Machine-learning estimates, not calculations

We ran ML-predicted r2SCAN+rVV10 on V(110) on ZrC(110) (rock salt structure) (remark: this method has passed no lab check, and failed one on pairs that react) and found that its interfacial work of separation is 4.99 J/m2. When a ZnAl2O4 (110)/RbO (001) stack is calculated with ML-predicted r2SCAN+rVV10, the interfacial work of separation is 0.59 J/m2.